Neural-network predictions (not first-principles results).

[ML-r²SCAN] Ta5NbMo4 in P4/mmm: imaginary dielectric function ε_2 (interband only) at 2 eV = 16.3